At the ML-r2SCAN level, Ca2Sc3Ga15GePd4Rh15 in I4mm (remark: probably metallic, and in good metals electrons carry most of the heat) shows a minimum lattice thermal conductivity of 0.93 W/(m K).

According to ML-r2SCAN, SrCaIr2N2 in P-4m2 has a plasmonic quality −ε1/ε2 at 633 nm of 0.56.

According to ML-r²SCAN+rVV10, the (012) surface of CsAgTe in Pmma has a filled surface states above valence top of 0.167 eV.

At the ML-r2SCAN level, Co3GaSnS2 in R-3m (at a temperature of 300 K) shows a lattice thermal conductivity (c) of 4.1 W/(m K).